Machine-learning estimates for materials that may not exist (not calculations):

ML-r2SCAN+rVV10 run on bilayer Li2SO3 (remark: this method failed a lab check) finished: separation work = 0.25 J m-2
ML-r2SCAN+rVV10 with HSE06 band edges run on Fm-3m Pd (100)/F-43m BN (111)B stack, coincidence cell 3 (remark: this method failed a lab check) finished: Schottky barrier Φ_n = 4.1 eV
ML-DFT (r2SCAN) run on S4N4 (I-42m, No. 121), (1 0 1) facet finished: γ_surf = 0.0 J m-2
ML-r2SCAN+rVV10 run on P-4m2 AlInP2 (112) [zincblende (110)] on a P-3m1 Ta2C (10-10) substrate (remark: this method failed a lab check) finished: interface separation energy = 3.3 J m-2
ML-r2SCAN+rVV10 with HSE06 band edges run on lithium niobate-structured LiTaO3 (11−20)/Cr (110) interface finished: Schottky barrier Φ_n = 1.0 eV
ML-r2SCAN+rVV10 on a learned potential's paths run on CdIn2Te4 (I-4, No. 82), V_Cd migration, ion charge: 2, path: the easiest finished: migration energy ΔE_m = 1.2 eV
ML-r2SCAN with HSE06 band edges run on RhAs/Si (001) contact, with Ga segregation (remark: this method failed a lab check) finished: Schottky barrier Φ_n = 0.6 eV
ML-DFT (r2SCAN) run on WIr3/GaP (001) contact finished: interfacial energy = 1.3 J m-2
ML-r2SCAN+rVV10 run on As2HgZn5Al2Te10 (C2, No. 5), (1 0 -1) facet finished: γ_surf = 0.4 J m-2
ML-r2SCAN+U run on Mg4Zn6Se5O15F10 (C2/c) finished: effective mass of holes = 10 m_0
ML-HSE06 + spin-orbit coupling run on AlAs/ZnTe0.625Se0.375 interface on GaAs(001) (remark: this method failed a lab check) finished: VBM of AlAs relative to ZnSe0.375Te0.625 = -0.5 eV
an ML model of the study of adsorption in HSE06 (starting from r2SCAN's structures) run on Mo3Ge2N2 (P-6m2, No. 187), (0001) facet finished: E_ads of CO (HSE06) = -0.5 eV
ML-r2SCAN with HSE06 band edges run on Cu2In2Se3S (C2, No. 5), point defect H_i (remark: further charges may be stable) finished: (+/0) charge transition level above the VBM = 0.9 eV
ML-HSE06 + spin-orbit coupling run on In0.5625Al0.25Ga0.1875As/In0.875Al0.125P0.6875Sb0.3125 interface on InP(110) (remark: this method failed a lab check) finished: CBM of In0.875Al0.125P0.6875Sb0.3125 relative to In0.5625Al0.25Ga0.1875As = 0.2 eV
ML-r2SCAN+rVV10 run on SiO2 (101) (α-cristobalite type)/Al (111) interface (remark: this method failed a lab check) finished: work of interfacial separation per unit area = 0.2 J m-2
ML-r2SCAN with HSE06 band edges run on WO3 (Pbcn, No. 60), point defect H_i (remark: further charges may be stable) finished: (+/0) charge transition level above the VBM = 2.9 eV
ML-r2SCAN+rVV10 run on ZrZn2 (P6/mmm, No. 191), (10-12) facet finished: workfunction = 3.9 eV
an ML model of a learned potential run on amorphous Y-Si-Al-Sc-O-N (cation ratio Y:Si:Al:Sc = 49:35:10:6, N/(N+O) = 0.28) finished: density (d) = 4.2 g cm⁻³
ML-r2SCAN+rVV10 run on Sr6B3Se3S4 (P21) finished: shear modulus = 24 GPa
ML-r2SCAN with HSE06's shift run on amorphous Sb–Te (61 at.% Sb and 39 at.% Te) (remark: a learned potential made the glass; this method failed a lab check) finished: predicted optical gap E_opt from Tauc extrapolation = 0.3 eV
ML-DFT (r2SCAN) run on RhIrO3 (Cmcm), (001) surface finished: workfunction = 5.5 eV
an ML model of a dielectric-dependent hybrid + spin-orbit coupling run on La0.5Y0.5ScO3/PbHf0.5Ti0.5O3 on LSAT(001) (remark: this method failed a lab check) finished: CBM of PbHf0.5Ti0.5O3 relative to La0.5Y0.5ScO3 = -2.3 eV
ML-DFT (r2SCAN) run on PtAu/ZrO2 stack (remark: a learned potential made the glass; this method failed a lab check) finished: gate electrode EWF = 5.0 eV
ML-DFT (r2SCAN) run on amorphous SiO2/HfO2 with an oxide layer of 75% Dy and 25% Li (remark: a learned potential made the glass; this method failed a lab check; the HfO2 is largely crystalline) finished: V_th shift = -0.57 V